Learned estimates of DFT results (not simulated directly).

Within ML-r2SCAN+rVV10, amorphous Al93B7 oxide (remark: a learned potential made the glass) is found to have a formation energy of -3.17 eV/atom.